Formula, Space group, Method, E_f [eV per atom]
Co3Mg2Si4, P1, ML-DFT (r2SCAN), -0.3
Y2Hg, Pmmn, ML-DFT (r2SCAN), -0.4
Cu9PtRhAu5, I-42m, ML-r²SCAN+rVV10, 0.0
CsTh2I5, P-1, ML-rev-vdW-DF2, -1.2
CaGa2HfO6, R3, ML-DFT (r2SCAN), -2.8
La2MnIrN4, Pnma, ML-DFT (r2SCAN), -1.0
Bi3AlSi6O18, P3, ML-DFT (r2SCAN), -2.6
S4Ru4Pt5, I4/m, ML-DFT (r2SCAN), -0.2
KPo4Te3, Pm-3m, ML-r²SCAN+rVV10, -0.2
BiAuP2S6, R3, ML-DFT (r2SCAN), -0.2
Pu2MnO7, P42/mmc, ML-r²SCAN+rVV10, -2.6
Ba3CdGa, Immm, ML-r²SCAN+rVV10, -0.3
In2Sb2Se3O3, R-3m, ML-r²SCAN+rVV10, -1.0
Sc2V2Sb2Te3Se7, C2/m, ML-r²SCAN+rVV10, -0.9
Li2Cr3RhO8, C2/m, ML-r²SCAN+U, -2.0
Ca3Hf6N8, P-3m1, ML-DFT (PBEsol), -1.7
Cu2BeSnTe4, I-4, ML-hybrid DFT (HSE06), -0.3
Mg4RhMn, P4/nbm, ML-DFT (r2SCAN), -0.2
N15H, Cmc21, ML-r²SCAN+rVV10, 0.2
Y4PSe3, Cmmm, ML-rev-vdW-DF2, -1.9
Ti4Si3F2, P-3m1, ML-DFT (r2SCAN), -1.4
InP4Te8, F-43m, ML-r²SCAN+rVV10, 0.1
CuInGe2As4, I-4, ML-DFT (r2SCAN), -0.1
Zr8PN7, Fm-3m, ML-DFT (r2SCAN), -1.8